Estimates for ideal, clean interfaces

crystal & functional & remark & work of separation (WoS) [J/m^2] \\
\hline
Fm-3m Th(111) on P42/mnm SnO2(100) & surrogate r2SCAN+rVV10 & this method failed a lab check: work of separation & 5 \\
Ti(10-10) (P6$_3$/mmc)/La(111) (Fm-3m) & surrogate r2SCAN+rVV10 & - & 2.7 \\
TaSb$_2$(10-1) (C2/m)/KLaTe$_2$(10-14) (R-3m) & surrogate r2SCAN+rVV10 & this method failed a lab check: work of separation & 0.4 \\
CoGa$_3$(001) (P4$_2$/mnm)/TaRuSb(100) (F-43m) & surrogate r2SCAN+rVV10 & this method failed a lab check: work of separation & 3 \\
P63/mmc Ru2B3(10-10) on Fm-3m PbSe(110) & surrogate r2SCAN+rVV10 & this method failed a lab check: work of separation & 1.5 \\
HgCdTe$_2$(112) (P-4m2) [zincblende (110)]/RuSi(110) (P2$_1$3) & surrogate r2SCAN+rVV10 & - & 1.5 \\
Fd-3m LiZn(100) on Pnma NiSi(111) & surrogate r2SCAN+rVV10 & - & 2.6 \\
Cd(10-10) (P6$_3$/mmc)/NbIr(101) (P4/mmm) & surrogate r2SCAN+rVV10 & - & 2.5 \\